VInO4 (space group #13), point defect Sn_In / ML-r²SCAN with HSE06 band edges (remark: further charges may be stable) / transition level above valence band (+1/0): 2.52 eV
ReBa2LiN4 (space group #11), point defect Mg_Li / ML-r²SCAN with HSE06 band edges (remark: further charges may be stable) / transition level above valence band (+1/0): 2.77 eV
In2MgS4 (space group #91), point defect In_S / ML-HSE06 hybrid DFT (remark: further charges may be stable) / transition level above valence band (+1/0): 2.02 eV
S2 Sc1 Se1 Sm1 (space group Pna2$_1$), samarium-on-scandium antisite defect / ML-r²SCAN with HSE06 band edges (remark: further charges may be stable; 4f levels left out) / transition level above valence band (+1/0): 0.01 eV
RhF3 (space group Cmcm), O on F's site / ML-HSE06 hybrid DFT (remark: further charges may be stable) / transition level above valence band (+1/0): 0.15 eV
TlSc2Rb3IF9 (space group #15), point defect F_Sc / ML-r²SCAN+rVV10 with HSE06 band edges (remark: further charges may be stable) / transition level above valence band (+1/0): 0.76 eV
Sr6HfO8 (space group Fm-3m), Al on Hf's site / ML-HSE06 hybrid DFT (remark: further charges may be stable) / transition level above valence band (+1/0): 1.06 eV
BeCd4Se5 (space group #82), point defect Al_Be / ML-HSE06 hybrid DFT (remark: further charges may be stable) / transition level above valence band (+1/0): 1.98 eV
YBiS3 (space group #11), point defect Bi_Y / ML-r²SCAN+rVV10 with HSE06 band edges (remark: further charges may be stable) / transition level above valence band (+1/0): 0.19 eV
Ca4As2O (space group #139), point defect V_As / ML-DD-RSH-CAM (remark: further charges may be stable) / transition level above valence band (+1/0): 2.22 eV
Mg2HgS3 (space group Fdd2), Mg on Hg's site / ML-r²SCAN with HSE06 band edges (remark: further charges may be stable) / transition level above valence band (+1/0): 0.10 eV
TiZrPb2S6 (space group #225), point defect V_S / ML-HSE06 hybrid DFT (remark: further charges may be stable) / transition level above valence band (+1/0): 1.23 eV
ZnCdHg2S4 (space group #121), point defect La_Hg / ML-HSE06 hybrid DFT (remark: further charges may be stable) / transition level above valence band (+1/0): 1.37 eV
GaYSr2O5 (space group #8), point defect Pt_Y / ML-r²SCAN with HSE06 band edges (remark: further charges may be stable) / transition level above valence band (+1/0): 1.88 eV
ZrCuCsS3 (space group #63), point defect Cu_Cs / ML-HSE06 hybrid DFT (remark: further charges may be stable) / transition level above valence band (+1/0): 0.12 eV
Li2MoS4 (space group I-42m), interstitial Li / ML-HSE06 hybrid DFT (remark: further charges may be stable) / transition level above valence band (+1/0): 1.91 eV
Ga3ZnON3 (space group #1), point defect F_O / ML-HSE06 hybrid DFT (remark: further charges may be stable) / transition level above valence band (+1/0): 2.58 eV
Ti2MgSrO6 (space group #1), point defect V_O / ML-HSE06 hybrid DFT (remark: further charges may be stable) / transition level above valence band (+1/0): 4.12 eV
Cu2TiSe3 (space group C2/m), Al on Ti's site / ML-DD-RSH-CAM (remark: further charges may be stable) / transition level above valence band (+1/0): 0.02 eV
Ba3Ca3P2N2 (space group P63/mmc), P vacancy / ML-DD-RSH-CAM (remark: further charges may be stable) / transition level above valence band (+1/0): 1.71 eV
MgS (space group #160), point defect S_Mg / ML-r²SCAN with HSE06 band edges (remark: further charges may be stable) / transition level above valence band (+1/0): 1.26 eV
VCr3Mg2S8 (space group #166), vanadium-on-magnesium antisite / ML-DD-RSH-CAM (remark: further charges may be stable) / transition level above valence band (+1/0): 1.30 eV
Ag5LaTe4 (space group #71), point defect F_Te / ML-r²SCAN+rVV10 with HSE06 band edges (remark: further charges may be stable) / transition level above valence band (+1/0): 0.60 eV
Mg3ZnHg3Se7 (space group I-42d), Mn on Zn's site / ML-r²SCAN with HSE06 band edges (remark: further charges may be stable) / transition level above valence band (+1/0): 0.18 eV
ScAsS3 (space group Cmc21), S on Sc's site / ML-HSE06 hybrid DFT (remark: further charges may be stable) / transition level above valence band (+1/0): 0.43 eV
La2Se2S (space group R3m), interstitial H / ML-HSE06 hybrid DFT (remark: further charges may be stable) / transition level above valence band (+1/0): 1.84 eV
Ca2Ge7O16 (space group #117), point defect O_i / ML-r²SCAN with HSE06 band edges (remark: further charges may be stable) / transition level above valence band (+1/0): 1.71 eV
Ge4TeSe3 (space group R3m), Br on Se's site / ML-HSE06 hybrid DFT (remark: further charges may be stable) / transition level above valence band (+1/0): 0.46 eV
SrTiO3 (space group Pnma), interstitial Ti / ML-r²SCAN with HSE06 band edges (remark: further charges may be stable) / transition level above valence band (+1/0): 3.58 eV
ZnGeAs2 (space group #122), point defect Ge_i / ML-r²SCAN+rVV10 with HSE06 band edges (remark: further charges may be stable) / transition level above valence band (+1/0): 0.75 eV
Cd2ZnS3 (space group #9), point defect S_Cd / ML-HSE06 hybrid DFT (remark: further charges may be stable) / transition level above valence band (+1/0): 0.75 eV